Crystal, Space group, Method, Predicted energy gap [eV]
tetragonal La₄CoGe₄P₄Ru₃, P4/nmm, ML-r²SCAN, 0.00